Surrogate-model predictions

Formula; Method; Remark; Interfacial work of separation [J/m²]
Ti(0001) on TiO2(101) (rutile structure); ML-r2SCAN+rVV10; this method failed a lab check: a work of adhesion's change between two substrates; 3.5
hexagonal CdSe(0001)A grown on trigonal MgI2(0001); ML-r2SCAN+rVV10; -; 0.2